compound & symmetry & case & method & remark & result \\
\hline
C14H26Mo2N3AgO17 & P1 & - & ML-r2SCAN+U+rVV10 & - & estimated bandgap 2.5 eV \\
KLiMg$_{2}$O$_{4}$ & C2/m, #12 & - & ML-r2SCAN+U & - & estimated bandgap 3.7 eV \\
BaCuAsS$_{3}$ & Pbam, #55 & 300 K & ML-r2SCAN+rVV10 & - & lattice thermal conductivity without isotope scattering 1.1 W/m·K \\
amorphous SiO$_{2}$/HfO$_{2}$ stack with an oxide layer whose cations are 50% lutetium and 50% magnesium & - & - & ML-r2SCAN & a learned potential made the glass; this method failed a lab check; the HfO2 is largely crystalline & ΔV$_{T}$ -0.29 V \\